Properties predicted by machine learning (not calculations).

[ML-r2SCAN] Mn₂Co₂OPtGa₂ in P4̄m2, no. 115: ωp = 3.9 eV
[ML-r2SCAN+rVV10] Cs₃Ag₄Cl₉ in R3̄m, no. 166: ωp = 1.7 eV
[ML-r2SCAN] Al₃TiN₄ in P4̄3m, no. 215: ωp = 2.4 eV
[ML-r2SCAN] Ni2ZnAg in Fm-3m: ωp = 5.7 eV
[ML-r2SCAN] Mg₄Zn₁₅W in P4/mmm, no. 123: ωp = 5.4 eV
[ML-r2SCAN] ZnCr₉Fe₂Sn₄Rh₈ in P1, no. 1: ωp = 1.7 eV
[ML-r2SCAN] Mg₂₁In₁₄AgPd₂ in R3̄m, no. 166: ωp = 4.5 eV
[ML-r2SCAN] Au8In2Sn in Immm: ωp = 6.2 eV